Compound	Space group	Theory	Electron effective mass [m₀]
monoclinic Sb₄Te₃Se₃	Cm, No. 8	ML-r²SCAN	0.184
trigonal Ti₂SnH₆I₉	P3, No. 143	ML-r2SCAN+U+rVV10	9.0
cubic K₂AgHoBr₆	Fm-3m, No. 225	ML-r2SCAN+rVV10	0.37
tetragonal Fr₂PdF₄	P4/mmm, No. 123	ML-r²SCAN	5.4
CdGe7Te8	R3m	ML-r2SCAN+rVV10	0.253
tetragonal BaZn₂Hf₂O₇	I4/mmm, No. 139	ML-r²SCAN	0.44
C17H12FPO	P-1	ML-r2SCAN+rVV10	6.3
Tl2SiTeSeS	C2/m	ML-r2SCAN+rVV10	0.51